Estimates, from a fitted model

Columns: ML-estimated Young's modulus [GPa]; ML-estimated characteristic Debye temperature [K]; ML-estimated atomic volume [Å³]
Hf0.6Zr0.4B2, 536, 776, 9.96
AlZr3BN, 260, 515, 15.34
Ti0.91V0.09C, 460, 913, 10.37
TiAlGe, 190, 476, 16.08
Zr2Fe2SiSn2, 180, 366, 17.14
Lu2PRh8, 230, 303, 15.29
GaPdSi, 130, 315, 15.51
Ba2Mg4Ta3Si10, 140, 364, 19.46